Q: What does ML-r2SCAN meta-GGA give for hexagonal NiZr6Si2 (space group P-62m)?
A: The interband imaginary permittivity ε″ at 1.25 eV is 28.8.

Q: What does ML-r²SCAN+D4 give for trigonal RhZnSe (space group P-3m1)?
A: The net magnetic moment μ is 0.000 μB per atom.